These calculated values have been blurred a little, so none is exact.

The approximate r²SCAN ΔE_seg (Al₀.₅Ga₀.₅As bulk → interface) for a substitutional Mn impurity (Al or Ga site) at the Al₀.₅Ga₀.₅As/GaAs(001) interface (1.56×10¹⁴ cm⁻²) is -0.11 eV.
For a substitutional S impurity (As or P site) at the In₀.₅Al₀.₅As/InP(001) interface (0.72×10¹⁴ cm⁻²), the ΔE_seg (InP bulk → interface) expected from approximate r²SCAN is about -0.03 eV.
Approximate HSE06 predicts the ΔE_seg (GaN bulk → interface) for a substitutional In impurity (Al or Ga site) at the Al₀.₂₅Ga₀.₇₅N/GaN(0001) interface (2.85×10¹⁴ cm⁻²) to be 0.0 eV.
Estimated E_seg (from bulk Si) for interstitial Cu at the Ge/Si(110) interface (1.59×10¹⁴ cm⁻²) (remark: another sort of site lies lower) (approximate r²SCAN): about 0.0 eV.
The short answer is that the approximate HSE06 ΔE_seg (AlAs bulk → interface) for a substitutional Cd impurity (Al or Ga site) at the AlAs/GaAs(001) interface (1.56×10¹⁴ cm⁻²) is about -0.04 eV.
In approximate HSE06, the ΔE_seg (Si₀.₅Ge₀.₅ bulk → interface) associated with Tl substituting for Ge or Si at the Si₀.₅Ge₀.₅/Si(111) heterointerface (1.95×10¹⁴ cm⁻²) (remark: the alloy is an ordered stand-in) is about 0.01 eV.
Checked the approximate HSE06 ΔE_seg (In₀.₅Al₀.₅P bulk → interface) for Be in place of Al, Ga or In at the interface of In0.5Al0.5P on In0.5Ga0.5P(001) (1.55×10¹⁴ per cm²) and got -0.25 eV.
For interfacial N-site Se in the In₀.₂₅Ga₀.₇₅N/GaN(0001) heterostructure (2.85×10¹⁴ cm⁻²), the ΔE_seg (In₀.₂₅Ga₀.₇₅N bulk → interface) expected from approximate HSE06 is about -0.12 eV.
The approximate r²SCAN value of the ΔE_seg (In₀.₅Ga₀.₅As bulk → interface) for interfacial As-site N in the In₀.₅Al₀.₅As/In₀.₅Ga₀.₅As(001) heterostructure (1.44×10¹⁴ cm⁻²) is -0.63 eV.
Q: What is the approximate r²SCAN E_seg (from bulk Si) for Ge on (001) Si with Se substitution for either Ge or Si at the interface (0.84×10¹⁴ cm⁻²)? A: 0.06 eV.
Method: approximate HSE06; property: ΔE_seg (GaP bulk → interface); structure: O in an interfacial interstitial site of the GaP/Si(001) heterostructure (1.69×10¹⁴ cm⁻²); value: -1.60 eV.
Applied to Si₀.₅Ge₀.₅ on Ge(001) with a substitutional Al impurity (Ge or Si site) at the interface (0.78×10¹⁴ cm⁻²) (remark: the alloy is an ordered stand-in), approximate r²SCAN gives the ΔE_seg (Si₀.₅Ge₀.₅ bulk → interface) as -0.2 eV.
Entry for Ge on (111) Si with N substitution for either Ge or Si at the interface (1.95×10¹⁴ cm⁻²) (remark: another sort of site lies lower): approximate r²SCAN E_seg (from bulk Si) = about -0.14 eV.
For a system consisting of H in an interfacial interstitial site of the Si₀.₇₅Ge₀.₂₅/Si(001) heterostructure (1.69×10¹⁴ cm⁻²) (remark: the alloy is an ordered stand-in), the approximate HSE06 ΔE_seg (Si₀.₇₅Ge₀.₂₅ bulk → interface) is 0.0 eV.
